Approximate values from a learned model (not simulated directly):

According to ML-r²SCAN+rVV10 with HSE06 band edges, the Ni$_{2}$B(211) [I4/mcm]/LiH(100) [Fm-3m] contact (remark: this method failed a lab check) has a Schottky barrier Φ$_{n}$ of 1.4 eV.
According to ML-r²SCAN+rVV10 with HSE06 band edges, the TiN(100) [Fm-3m]/Mg$_{3}$P$_{2}$(110) [Ia-3] contact (remark: this method failed a lab check) has a Schottky barrier Φ$_{n}$ of 0.4 eV.
According to ML-r²SCAN+rVV10 with HSE06 band edges, the Cr$_{2}$AlC(10-10) [P6$_{3}$/mmc]/Cu$_{3}$NbSe$_{4}$(110) [P-43m] contact (remark: this method failed a lab check) has a Schottky barrier Φ$_{n}$ of 0.9 eV.
At the ML-r²SCAN+rVV10 with HSE06 band edges level, Im-3m Ta(100) on Ia-3 Dy2O3(110) (remark: this method failed a lab check; 4f levels left out) shows a Schottky barrier Φ$_{n}$ of 1.0 eV.
At the ML-r²SCAN+rVV10 with HSE06 band edges level, Fm-3m YSb(100) on P63mc AlN(11-20), fit 3 (remark: this method failed a lab check) shows a Schottky barrier Φ$_{n}$ of 2.6 eV.
According to ML-r²SCAN+rVV10 with HSE06 band edges, the CuAl$_{2}$(211) [I4/mcm]/Sr$_{2}$SnO$_{4}$(001) [I4/mmm] contact (remark: this method failed a lab check) has a Schottky barrier Φ$_{n}$ of 0.3 eV.
According to ML-r²SCAN+rVV10 with HSE06 band edges, I4/mmm Pt2Si(112) on R-3m RbSmO2(10-14), fit 2 (remark: this method failed a lab check; 4f levels left out) has a Schottky barrier Φ$_{n}$ of 2.7 eV.
At the ML-r²SCAN+rVV10 with HSE06 band edges level, the PdSi(111) [Pnma]/La$_{2}$O$_{3}$(0001) [P-3m1] contact (remark: this method failed a lab check) shows a Schottky barrier Φ$_{n}$ of 2.0 eV.
At the ML-r²SCAN+rVV10 with HSE06 band edges level, the MoSi$_{2}$(101) [I4/mmm]/C(110) [Fd-3m] contact, lattice match 2 (remark: this method failed a lab check) shows a Schottky barrier Φ$_{n}$ of 4.2 eV.
According to ML-r²SCAN+rVV10 with HSE06 band edges, the Ru(10-11) [P6$_{3}$/mmc]/MgSiN$_{2}$(010) [Pna2$_{1}$] contact (remark: this method failed a lab check) has a Schottky barrier Φ$_{n}$ of 3.0 eV.
At the ML-r²SCAN+rVV10 with HSE06 band edges level, the ScPd$_{3}$(100) [Pm-3m]/SnO$_{2}$(100) [P4$_{2}$/mnm] contact (remark: this method failed a lab check) shows a Schottky barrier Φ$_{n}$ of -0.5 eV.
At the ML-r²SCAN+rVV10 with HSE06 band edges level, P63/mmc Cr2AlC(0001) on Pnnm In4Se3(010) (remark: this method failed a lab check) shows a Schottky barrier Φ$_{n}$ of 0.1 eV.
According to ML-r²SCAN+rVV10 with HSE06 band edges, the ZrSiS(001) [P4/nmm]/Ag$_{3}$PO$_{4}$(100) [P-43n] contact (remark: this method failed a lab check) has a Schottky barrier Φ$_{n}$ of 0.3 eV.
According to ML-r²SCAN+rVV10 with HSE06 band edges, Pm-3m Sc3InN(111) on F-43m LiZnN(100) (remark: this method failed a lab check) has a Schottky barrier Φ$_{n}$ of 0.5 eV.
According to ML-r²SCAN+rVV10 with HSE06 band edges, the NbTe$_{2}$(10-1) [C2/m]/LuNiSb(110) [F-43m] contact (remark: this method failed a lab check) has a Schottky barrier Φ$_{n}$ of 0.3 eV.
According to ML-r²SCAN+rVV10 with HSE06 band edges, P63/mmc Ti(10-10) on Pnma LaAsTe(101) (remark: this method failed a lab check) has a Schottky barrier Φ$_{n}$ of 0.1 eV.